Surrogate-model predictions

Task: estimate the ML-HSE06 result for an extra, interstitial beryllium atom next to a nitrogen atom at an interstitial site in monoclinic HfO2.
Answer: pair binding energy at total charge +5 -0.83 eV

Q: What does ML-HSE06 give for interstitial Cu next to interstitial H in α-quartz SiO2?
A: The complex binding energy for total charge 0 is 2.32 eV.